Calculated results with some random noise added

crystal & space group & case & theory & remark & charge-state transition level (−3/−6) under the CBM [eV] \\
\hline
HfO2 & Pca21 & Ti on Hf's site next to interstitial H & approximate HSE06 & some electrons of Ti_Hf–H_i(-6) may be the host's own; Ti_Hf–H_i(-6) may not be converged & 0.16 \\